{"compound": "46.2In2O3–33.8ZnO–7.7Ga2O3–12.3SiO2 glass (mol%)", "method": "ML-r2SCAN+rVV10", "remark": "a learned potential made the glass", "volumetric mass density [g/cc]": 6.15}